Estimated by a model fitted to DFT

| Crystal | Functional | Remark | Work of separation [J/m2] |
|---|---|---|---|
| cubic potassium chloride (100) with a cubic lithium bromide (100) overlayer | estimated r2SCAN+rVV10 | - | 0.2 |
| P21/m HfTe3(001) on I4/m Zr5Te4(110) | estimated r2SCAN+rVV10 | - | 0.83 |
| I4/mcm Ta2Si(101) on Pbca ZnSb(010) | estimated r2SCAN+rVV10 | this method failed a lab check: work of separation | 2.41 |
| Pm-3m ErMg(110) on I-42d AgInSe2(101) | estimated r2SCAN+rVV10 | this method failed a lab check: work of separation | 2.15 |
| orthorhombic BaAg2 (011) with an orthorhombic Zr3AlN (021) overlayer | estimated r2SCAN+rVV10 | - | 1.8 |
| fcc rhodium (110) with an orthorhombic SRO (010) overlayer | estimated r2SCAN+rVV10 | - | 3.19 |
| I-42d CuGaS2(101) on Fm-3m NaBr(110) | estimated r2SCAN+rVV10 | - | 0.47 |
| P63mc MoN(10-10) on I-4 Cu2ZnSnSe4(100) | estimated r2SCAN+rVV10 | this method failed a lab check: work of separation | 1.66 |
| CsCl-type PrCd (100) with a B2 ErMg (111) overlayer | estimated r2SCAN+rVV10 | - | 2.06 |
| tetragonal potassium tetrachloropalladate(II) (001) with a cubic iridium (111) overlayer | estimated r2SCAN+rVV10 | this method failed a lab check: work of separation | 0.37 |
| trigonal zirconium diselenide (0001) with a cubic LaRu2 (100) overlayer | estimated r2SCAN+rVV10 | this method failed a lab check: work of separation | 1.56 |
| cerium (111)/Ga-terminated Ti2GaC (0001) | estimated r2SCAN+rVV10 | this method has passed no lab check, and failed one on pairs that react | 2.83 |
| zinc-blende zinc telluride (110) with a monoclinic barium bismuthate (10-1) overlayer | estimated r2SCAN+rVV10 | - | 1 |
| cubic cesium hexachloroplatinate (111) with a cubic thallium hexachloroplatinate (111) overlayer | estimated r2SCAN+rVV10 | - | 0.3 |
| hexagonal titanium (0001) with a hexagonal strontium (10-11) overlayer | estimated r2SCAN+rVV10 | - | 1.76 |
| Cu(111) on NaTaO3(001) (orthorhombic perovskite structure) | estimated r2SCAN+rVV10 | this method failed a lab check: a work of adhesion's change between two substrates | 0.8 |